Calculated results with some random noise added

According to approximate HSE06, Ge at a site normally held by Al adjacent to one Zn atom in place of a host Al atom in sapphire (Al2O3) has a binding energy of the +2 complex of -0.46 eV.
According to approximate HSE06, substitutional Ta on the Hf sublattice next to Zr in place of one Hf atom in polar orthorhombic HfO2 (remark: some electrons of Ta_Hf–Zr_Hf(-4) may be the host's own; some electrons of Ta_Hf(-4) may be the host's own) has a stabilization energy of the pair in Ta_Hf(-4) + Zr_Hf(0) → Ta_Hf–Zr_Hf(-4) of 0.09 eV.